Machine-learning estimates, not calculations

{"formula": "C54 TiSi2", "case": "silicon-vacancy-assisted migration of silicon-site aluminum", "xc": "ML-estimated r²SCAN", "migration barrier [eV]": 1.06}
{"formula": "wurtzite BeO", "case": "oxygen-vacancy-assisted migration of oxygen-site phosphorus, -1 charge state", "xc": "ML-r²SCAN", "migration barrier [eV]": 5.06}
{"formula": "MgO", "sg": "Fm-3m", "case": "Cu migration by the vacancy mechanism, rock-salt, on Mg's site, paired with a vacancy of Mg, charge -3", "xc": "ML-estimated r²SCAN", "migration barrier [eV]": 1.79}
{"formula": "rock-salt TaC", "case": "tantalum-vacancy-assisted migration of tantalum-site zirconium", "xc": "estimated r²SCAN", "migration barrier [eV]": 4.98}
{"formula": "4H-SiC", "case": "interstitial tantalum diffusion, +1 charge state", "xc": "ML-estimated r²SCAN", "migration barrier [eV]": 2.25}
{"formula": "Y2O3", "sg": "Ia-3", "case": "Te migration by the interstitial mechanism, bixbyite, charge +6", "xc": "surrogate HSE", "migration barrier [eV]": 2.69}
{"formula": "ZrO2", "sg": "P21/c", "case": "Cr migration by the interstitial mechanism, monoclinic, charge +6", "xc": "estimated r²SCAN", "migration barrier [eV]": 2.1}
{"formula": "cuprite Cu2O", "case": "interstitial tungsten diffusion, +1 charge state", "xc": "estimated HSE", "migration barrier [eV]": 1.22}